Crystal  Space group  Case  Theory  Remark  Result
Zr2RuGa3  P63/mmc  -  ML-r2SCAN  -  density 8.18 g cm⁻³
MgZrSnPd₂  R3m, #160  -  ML-r2SCAN  -  spectral extent of optical hyperbolicity 0.000 eV
Pu23MoSb30S6  Cm  -  ML-r2SCAN+rVV10  -  net magnetic moment μ 0.882 μB per atom
Y₂NiAu₃Si₄  P-4m2, #115  -  ML-r2SCAN  -  transverse sound velocity 2.20 km/s
Na₄CrP₃H₉  Cm, #8  -  ML-r2SCAN+SOC  -  linear-in-k valence-band spin-splitting parameter 0.0829 eV Å
ScV4BiPS6  P-62m  -  ML-r2SCAN  -  TD 384 K
Ag₂HgGeSe₂S₂  Fmm2, #42  temp. 300 K  ML-r2SCAN+rVV10  -  4ph percentage of the scattering rate of heat-carrying modes 38.1
LaThIn4Ge2Rh8  R-3m  -  ML-r2SCAN  -  wavelength of the reflectance dip 518 nm
MnLi₁₃  C2/m, #12  -  ML-r2SCAN  -  interband part of Im ε(ω) at a photon energy of 3 eV 1.72
Sr₆AuTe₅  C2/m, #12  -  ML-r2SCAN+rVV10  -  volume 36.4 A^3/atom
WO(AsO4)  P212121  -  ML-r2SCAN+U  -  vibrational contribution to the free energy at 50 K 76.4 meV per atom
SnRhF₆  R-3, #148  -  ML-r2SCAN shifted to the HSE06 gap  -  ordinary refractive index at 589 nm 1.74
Ca8NiSn2  Immm  -  ML-r2SCAN  -  DOS(EF) (with SOC) 0.382 per eV per atom
Rb₃Sr₂NpS₆  C2/m, #12  -  ML-r2SCAN+rVV10 shifted to the HSE06 gap  -  birefringence at 589 nm 0.145
Hf₃Si₂O₂  R-3m, #166  -  ML-r2SCAN  -  E_coh 6.64 eV/atom
Lu₆TeO₁₂  R-3, #148  -  ML-r2SCAN  -  hole effective mass in the ab plane 3.7 m_e
Ba₂PdUO₆  C2/m, #12  temp. 300 K  ML-r2SCAN+U  -  4ph percentage of the scattering rate of heat-carrying modes 13.4
M-fergusonite PrNbO₄  -  -  ML-r2SCAN+U  -  vibrational contribution to the free energy at 100 K 63.1 meV per atom
AgNiGaF6  P3m1  -  ML-r2SCAN+U+rVV10  -  net magnetic moment μ 0.002 μB per atom
Li₂PdP₂O₇  Imma, #74  -  ML-r2SCAN  -  E(VB) − E(VB−1) 0.835 eV
ordered Ta₁.₅Nb₀.₅Co  Fmm2, #42  -  ML-r2SCAN  -  real dielectric function ε1(633 nm) -2.5
Fr₃IO₅  Cmcm, #63  -  ML-r2SCANh  -  net magnetic moment μ 0.000 μB per atom
Cs₂LiIrF₆  Fm-3m, #225  -  ML-r2SCAN  -  estimated minimum direct band gap 2.79 eV
Hg2As3Cl  C2/c  interstitial H, in the growth that favours it most  ML-r2SCAN with HSE06 band edges  further charges may be stable  charge-state +1 formation energy (EF at the VB maximum) 0.40 eV